ML estimates (not simulated directly)

Formula	Space group	Theory	Result
KPO3NH3	P21/c	ML-r2SCAN+rVV10	bulk modulus B0 36 GPa
(130) YPtGe2 surface	Cmcm	ML-r²SCAN	electron work function 4.1 eV